trisodium phosphide (space group P63/mmc), (10-11) surface, from the bulk band edges
functional: ML-HSE06
ionization potential: 2.8 eV

Ti4O5(100)/KHoS2(10-14) interface, coincidence cell 2
functional: ML-r2SCAN+rVV10 with HSE06 band edges
remark: this method failed a lab check; 4f levels left out
electron barrier: 0.4 eV

melt-quenched amorphous Zr0.76Bi0.24O1.34N0.36
functional: ML-r2SCAN+rVV10
remark: a learned potential made the glass
density: 6.3 g/cm³

Ca5MgTaSnPt6 (space group I-4)
functional: ML-r2SCAN
plasma frequency: 2.4 eV

TaAuS8 (tantalum gold sulfide) (space group P1)
functional: ML-r2SCAN+rVV10
bulk modulus: 21 GPa

In(101)/YAlO3(001) interface
functional: ML-r2SCAN+rVV10 with HSE06 band edges
electron barrier: 3.2 eV

Mg4W2O9 (magnesium tungsten oxide) (space group C2/c), point defect Mg_i
functional: ML-HSE06
remark: further charges may be stable
transition level above valence band (0/-1): 2.2 eV

zirconium(IV) oxide (space group P-3m1), O vacancy (V_O) diffusion, ion charge: -2, path: the easiest
functional: ML-r2SCAN+rVV10 on a learned potential's paths
migration barrier: 0.8 eV

C14H20Bi2O (space group P-1)
functional: ML-r2SCAN+rVV10
electron effective mass: 3 m_e

La2Pt4Ga3 (space group Cmce), (112) surface
functional: ML-r2SCAN
work function: 3.5 eV

YAu on top of H-terminated diamond(001)
functional: ML-r2SCAN with HSE06 band edges
remark: this method failed a lab check
electron barrier: 3.8 eV

KTl3Cr2O8 (potassium thallium chromium oxide) (space group P-3m1)
functional: ML-r2SCAN
bulk modulus: 33 GPa

Zn2CrSe3 (zinc chromium selenide) (space group Cmce)
functional: ML-r2SCAN
predicted band gap: 0.0 eV

MgHg2Te3 (magnesium mercury telluride) (space group Imm2), point defect Hg_i
functional: ML-HSE06
remark: further charges may be stable
transition level above valence band (+1/0): 0.9 eV

Ti(0001)/BeO(10−10) interface
functional: ML-r2SCAN+rVV10 with HSE06 band edges
electron barrier: 4.6 eV

CrFeGe (chromium iron germanide) (space group I4/mmm), Fe–Cr antisite pair, charge: 0
functional: ML-r2SCAN
energy to exchange two nearby atoms: 0.3 eV

a-Ni58P33Nb9
functional: ML-r2SCAN
remark: a learned potential made the glass
formation energy: -0.5 eV/atom

CoPaTe2 (cobalt protactinium telluride) (space group R3m)
functional: ML-r2SCAN+rVV10
hole mass: 2.9 m_e

NaPbMgInSe4 (space group Imma)
functional: ML-HSE06
predicted band gap: 0.1 eV

melt-quenched amorphous Zr0.8Al0.2O0.78N0.75
functional: ML-r2SCAN+rVV10
remark: a learned potential made the glass
density: 5.2 g/cm³

BiMg2VO6 (space group Cmcm), (010) surface, from the bulk band edges
functional: ML-HSE06
ionization potential: 7.9 eV

CsMnFeTe3 (cesium manganese iron telluride) (space group P21/m)
functional: ML-r2SCAN+rVV10
shear modulus: 10 GPa

LiSb2O6 (space group C2/m)
functional: ML-HSE06
electronic permittivity: 3.8

BaBe4Pd2I14 (barium beryllium palladium iodide) (space group Pmm2), temperature: 300
functional: ML-r2SCAN+D4
mean lattice thermal conductivity with one isotope of each element at 300 K by the Boltzmann equation in r2SCAN: 0.4 W/(m K)